Machine-learning estimates, not calculations

ML-estimated HSE06 gives the Fe_B-Mg_B pair in zinc-blende BAs a binding energy when E_F lies at the conduction band's bottom of -0.38 eV.
estimated r2SCAN gives vacancy-mediated B_W (V_W partner) in bcc W a migration barrier of 1.93 eV.
ML-predicted HSE06 gives phosphorus replacing a zirconium atom next to interstitial sodium in monoclinic ZrO2 (space group P21/c) (remark: shallow levels aren't counted) a position of the +2/0 level above the VBM of 3.91 eV.
ML-predicted HSE06 gives Ni_int, q = +1 in AlAs (space group F-43m) (zinc-blende) a migration barrier of 0.33 eV.
ML-predicted HSE06 predicts that Cl on P's site next to Sc on Ga's site in cubic GaP has a binding energy (positive if they attract) (Fermi level at the conduction band's bottom) of 0.49 eV.
estimated HSE06 gives a nearest-neighbor pair of a Mo atom occupying a Ga site and F on the As site in cubic GaAs (remark: shallow levels aren't counted) a position of the +3/+2 level above the VBM of 0.17 eV.
estimated HSE06 predicts that Be on Mo's site next to F on S's site in 2H-MoS2 (space group P63/mmc) has a reaction energy gain for Be_Mo(-1) + F_S(+1) → Be_Mo–F_S(0) of 1.58 eV.
estimated HSE06 gives a nearest-neighbor pair of interstitial sodium and silicon replacing an aluminum atom in α-Al2O3 a binding energy with the Fermi level at the conduction band's bottom of 1.61 eV.
ML-HSE06 gives the F_N-Ga_N pair in h-BN (space group P63/mmc) a binding energy (positive if they attract) (between neutral defects) of 2.57 eV.
ML-HSE06 predicts that Cu substituting for Hf directly beside one Ta atom in place of a host Hf atom in HfO2 (space group Pca21) has a binding energy for Cu_Hf(-3) + Ta_Hf(-3) → Cu_Hf–Ta_Hf(-6) of -0.82 eV.
ML-HSE06 gives a complex of a Hf_In substitution and substitutional La on the In sublattice in bixbyite In2O3 (space group Ia-3) an energy released by the reaction Hf_In(+1) + La_In(+1) → Hf_In–La_In(+2) of -0.11 eV.
estimated HSE06 predicts that Zn on O's site next to interstitial C in wurtzite ZnO has an energy released by the reaction Zn_O(+2) + C_i(+2) → Zn_O–C_i(+4) of -0.11 eV.
estimated HSE06 predicts that the nearest-neighbour configuration of K occupying one Sn site and one Al atom in place of a host Sn atom in α-SnO (space group P4/nmm) has a binding energy associated with Al_Sn(-1) + K_Sn(-1) → Al_Sn–K_Sn(-2) of -0.01 eV.
ML-estimated HSE06 gives Hf migration by the vacancy mechanism in C (space group Fd-3m) (diamond-cubic, on C's site, paired with a vacancy of C, charge -2) a migration energy of 8.74 eV.
ML-estimated HSE06 gives a nearest-neighbor pair of Hf on the Ga site and a Be atom occupying a Ga site in wurtzite GaN a binding energy (Fermi level at mid-gap) of 0.59 eV.
ML-HSE06 gives Ag in place of one Sn atom next to a N interstitial in rutile SnO2 (space group P42/mnm) a binding energy (positive if they attract) (between neutral defects) of 3.87 eV.
ML-predicted HSE06 predicts that Mg in place of one Ga atom paired with a Ni_i interstitial in β-Ga2O3 (remark: shallow levels aren't counted) has a location of ε(+1/0) above the valence band edge of 3.02 eV.
ML-estimated r2SCAN predicts that mobile interstitial B carrying total charge 0 in Si (space group Fd-3m) (diamond-cubic) has a kinetic barrier to long-range diffusion of 0.78 eV.
ML-predicted HSE06 predicts that the +2 state of Zn(C) diffusing via V(C) in SiC (3C) has a kinetic barrier to long-range diffusion of 4.48 eV.
ML-predicted HSE06 gives Ag on Si's site next to Zr on Si's site in α-quartz SiO2 (remark: shallow levels aren't counted) a transition level above valence band (-2/-3) of 4.44 eV.
estimated HSE06 predicts that La on Zr's site next to Mg on Zr's site in HfZrO4 (space group Pc) (an ordered alloy) (remark: shallow levels aren't counted) has a -1/-3 thermodynamic level below the CBM of 3.91 eV.
surrogate HSE06 predicts that an extra, interstitial nitrogen atom beside the germanium vacancy in germanium has a neutral binding energy of 2.3 eV.
ML-HSE06 predicts that the first-neighbour pair formed by substitutional Br on the O site and the V_Ti defect in anatase TiO2 has an energy released by the reaction Br_O(+1) + v_Ti(0) → Br_O–v_Ti(+1) of 1.49 eV.
ML-HSE06 predicts that Ba on the Ga site paired with substitutional Ca on the In sublattice in CuAu-type InGaAs2 (an ordered alloy) has a binding energy with the Fermi level at the valence band's top of 0.43 eV.
ML-r2SCAN gives Cu migration by the interstitial mechanism in ZnTe (space group F-43m) (zinc-blende, charge +2) a long-range migration barrier of 0.37 eV.
ML-estimated HSE06 gives the nearest-neighbour pair of Ca at a site normally held by Be and a single Li interstitial in wurtzite BeO (space group P63mc) a binding energy (positive if they attract) (Ca_Be(0) + Li_i(+1) → Ca_Be–Li_i(+1)) of 0.23 eV.
surrogate HSE06 predicts that a nearest-neighbor pair of phosphorus in place of one silicon atom and a Be_Si substitution in β-Si3N4 has a neutral complex dissociation energy of 5.06 eV.
surrogate HSE06 gives Al on Sc's site next to As on Sc's site in cubic Sc2O3 (remark: shallow levels aren't counted) a (0/-2) level measured from the valence band maximum of 4.48 eV.
surrogate HSE06 predicts that As on the N site next to Cl on the N site in wurtzite AlN (remark: shallow levels aren't counted) has a +4/+3 level relative to the VBM of 0 eV.
ML-predicted HSE06 predicts that the 1NN complex of Fe at an interstitial site with P occupying one In site in cubic InP (space group F-43m) has a binding energy for P_In(+1) + Fe_i(0) → P_In–Fe_i(+1) of 0.79 eV.
ML-estimated HSE06 gives interstitial beryllium paired with an extra, interstitial copper atom in quartz-type GeO2 a charge-conserving binding energy for Be_i(0) + Cu_i(+1) → Be_i–Cu_i(+1) of 2.32 eV.
surrogate HSE06 predicts that substitutional As on the O sublattice paired with Sn in place of one Hf atom in hafnon (HfSiO4) has a binding energy for As_O(0) + Sn_Hf(0) → As_O–Sn_Hf(0) of 0.71 eV.